Estimates, from a fitted model

# ML-estimated Debye temperature [K]; ML-estimated highest phonon frequency [cm⁻¹]; ML-estimated volume per atom [Å³ per atom]
TaB₂Ru₂: 444 639 11.14
Te₂Pd₀.₈₂Au₀.₁₈: 206 185 24.4
SmMn₃Mo: 293 287 16.54
Ge₂Ru: 444 311 15.29
GeBi₄O₇: 256 723 15.27
LuMgRh₄: 292 303 16.33
TaMgSi: 385 412 16.79
CrFeS₂: 337 379 16.08
YGaIr: 231 230 18.96
Zr₀.₂Ni₂Sn₂.₈: 293 256 17.89
Mo0.28Re0.72: 357 209 14.96
Lu3SeIn: 215 213 24.8
TbIn₀.₃₇₂Pr₀.₅₅₈Sb₂: 220 171 28.5
Cs2FeI5: 99.0 185 44.6
BSr₀.₃₆Ba₀.₆₄NiO₄: 378 1297 11.97
tetragonal GdAs₂Au₄ [I4/mmm, tetragonal]: 159 188 19.60
Al₂V: 601 395 14.70
Fe₃In₀.₉₄Ga₀.₀₆: 291 265 13.95
AsH₇C₄Te₂O₂: 204 3163 13.59
YbB2Os2: 311 689 13.56
Si3WSe7S: 176 565 26.0
Al₁₀Cu: 463 340 16.28
Nb0.03Ti0.97Se2: 229 305 21.7
SmSi₄Pt₉: 255 404 15.69